Predictions of a model fitted to DFT.

an ML model of a dielectric-dependent hybrid + SOC predicts that the PbSnxTi1−xO3 (x = 0.5)/LaScxY1−xO3 (x = 0.25) heterojunction on LaAl0.25Y0.75O3(001) (remark: this method failed a lab check) has a conduction band offset of LaSc0.25Y0.75O3 with respect to PbSn0.5Ti0.5O3 of 2.97 eV.